crystal; method; remark; work per unit area to separate the interface into two free surfaces [J m⁻²]
SrRuO3(010) (Pnma)/BeS(110) (F-43m); ML-r2SCAN+rVV10; this method failed a lab check; 1.30
Y2BiO2(001) (I4/mmm)/Bi2O2Se(101) (I4/mmm); ML-r2SCAN+rVV10; this method failed a lab check; 2.24
YSi(001) (Cmcm)/LaOF(101) (P4/nmm); ML-r2SCAN+rVV10; this method failed a lab check; 1.05
NaBr(110) (Fm-3m)/WN(10-12) (P-6m2), coincidence cell 4; ML-r2SCAN+rVV10; this method failed a lab check; 0.98
RbHoSe2(10-14) (R-3m)/GdTaO4(001) (P2/c); ML-r2SCAN+rVV10; this method failed a lab check; 0.80
Mo2N(001) (I41/amd)/CuAlS2(101) (I-42d); ML-r2SCAN+rVV10; this method failed a lab check; 1.60
BaCu2S2(001) (Pnma)/Cu(110) (Fm-3m), coincidence cell 4; ML-r2SCAN+rVV10; this method failed a lab check; 2.21
Ba2Bi2O5(10-1) (P21/c)/SiC2N4(100) (Pn-3m); ML-r2SCAN+rVV10; this method failed a lab check; 1.04
Fm-3m LiCl(100) on I4/mmm Y2O2Te(102); ML-r2SCAN+rVV10; this method failed a lab check; 0.66
PtSb(10-11) (P63/mmc)/NiB(111) (Cmcm); ML-r2SCAN+rVV10; this method failed a lab check; 2.42
IrP3(100) (Im-3)/Si(111) (Fd-3m), coincidence cell 3; ML-r2SCAN+rVV10; this method failed a lab check; 2.62
Ti8C5(0001) (R-3m)/Pt(100) (Fm-3m); ML-r2SCAN+rVV10; this method failed a lab check; 6.72
NiAl(110) (Pm-3m)/BiNbO4(010) (Pnna); ML-r2SCAN+rVV10; this method failed a lab check; 0.81
R32 Ni3Se2(10-11) on Pm-3m BaZrO3(100); ML-r2SCAN+rVV10; this method failed a lab check; 0.78
CoSi(100) (P213)/CaMg2N2(10-11) (P-3m1); ML-r2SCAN+rVV10; this method failed a lab check; 1.64
CuAl2(101) (I4/mcm)/Li2CN2(101) (I4/mmm); ML-r2SCAN+rVV10; this method failed a lab check; 0.54
Y3GaO6(110) (Cmc21)/SiO2(10-10) (P3221); ML-r2SCAN+rVV10; this method failed a lab check; 2.92
Pm-3m RuAl(100) on P4/nmm LaOCl(001), fit 2; ML-r2SCAN+rVV10; this method failed a lab check; 1.04
InP(110) (F-43m)/NiF2(110) (P42/mnm); ML-r2SCAN+rVV10; this method failed a lab check; 0.88
HoAuSn(100) (F-43m)/CdZnTe2(100) (P-4m2) [zincblende (110)]; ML-r2SCAN+rVV10; this method failed a lab check; 1.09
MoO3(100) (Pnma)/InSe(0001) (P63/mmc); ML-r2SCAN+rVV10; this method failed a lab check; 0.20
MoS2(0001) (P63/mmc)/BeS(111)B (F-43m); ML-r2SCAN+rVV10; this method failed a lab check; 0.42
Ca2PI(10-14) (R-3m)/ScNiBi(100) (F-43m); ML-r2SCAN+rVV10; this method failed a lab check; 1.28
ZrSi(001) (Cmcm)/NbP(103) (I41md), coincidence cell 2; ML-r2SCAN+rVV10; this method failed a lab check; 2.46